Machine-learning estimates, not calculations

ML-HSE06 run on monoclinic HfO2 in P21/c, first-neighbour pair formed by the Ag_Hf substitutional defect and a single Ca atom replacing Hf finished: neutral binding energy = 0.95 eV